ML-r²SCAN and r²SCAN+rVV10 gives AuLaBaS3 (Cmcm, #63) a highest polar longitudinal optical phonon frequency of 294 cm^-1.
ML-r²SCAN and r²SCAN+rVV10 predicts that Nb3Al2Cu9Se15 (P21) has a highest polar longitudinal optical phonon frequency of 401 cm^-1.
ML-r²SCAN gives Mg2FeO6H6 (P21/c, #14) a highest polar longitudinal optical phonon frequency of 3768 cm^-1.
ML-r²SCAN and HSE06 predicts that Sr4La3PrAu4S12 (Pm) has a highest polar longitudinal optical phonon frequency of 341 cm^-1.
ML-r²SCAN gives ZnMgSrN2 (I4mm, #107) a highest polar longitudinal optical phonon frequency of 748 cm^-1.
ML-r²SCAN+rVV10 and r²SCAN gives Cs3KSe2O6 (P-3m1, #164) a highest polar longitudinal optical phonon frequency of 840 cm^-1.
ML-r²SCAN gives LaLiS2 (R-3m, #166) a highest polar longitudinal optical phonon frequency of 344 cm^-1.
ML-r²SCAN+rVV10 and r²SCAN gives Sn3CdMgSe4S4 (R-3m, #166) a highest polar longitudinal optical phonon frequency of 332 cm^-1.